* Sc$_{3}$Nb$_{3}$Co$_{2}$CuRh$_{19}$ [Cmmm]: ML-r2SCAN meta-GGA bulk modulus 228 GPa
* ScAl$_{3}$ (111) on a RbPrSe$_{2}$ (10$\bar{1}$4) substrate: ML-r²SCAN+rVV10 with HSE06 band edges (remark: this method failed a lab check; 4f levels left out) electron barrier 0.62 eV
* LaYRhGe [Amm2]: ML-r2SCAN meta-GGA phonon-limited resistivity at 300 K 111 μΩ cm
* a-Co-B-Fe-Zr (10 at.% B, 10 at.% Fe and 7 at.% Zr, balance Co): ML-r2SCAN meta-GGA (remark: a learned potential made the glass; the modulus is about 15% above a fully relaxed glass's) Young's modulus 154 GPa
* ScIr2 on AlGaAs2(001): ML-r²SCAN with HSE06 band edges (remark: this method failed a lab check) electron barrier 0.65 eV
* Na$_{4}$Ti$_{4}$VP$_{7}$H$_{4}$O$_{32}$ [Pc]: ML-r²SCAN+U electron effective mass 18.6 electron masses
* La$_{2}$GeSe [P4/mmm], (110) facet: ML-r2SCAN meta-GGA adsorption energy of H by r2SCAN -0.25 eV
* InGa7P8 [Cm], P on In's site: ML-DD-RSH-CAM (remark: further charges may be stable) transition level above valence band (+1/0) 1.33 eV
* melt-quenched amorphous (Sc$_{0.72}$Y$_{0.28}$)$_{2}$O$_{3}$: ML-r2SCAN meta-GGA (remark: a learned potential made the glass) estimated gap with tail states 4.00 eV
* crystalline IrRu on top of a-ZrO$_{2}$: ML-r2SCAN meta-GGA (remark: a learned potential made the glass) unrelaxed work of separation 1.63 J/m²
* HfTi4C [C2/c], (100) surface: ML-RPBE adsorption energy of H by RPBE -1.08 eV
* Zr3Ti35In7Cu7Sn21 [P63/mcm]: ML-r2SCAN meta-GGA formation energy -0.38 eV per atom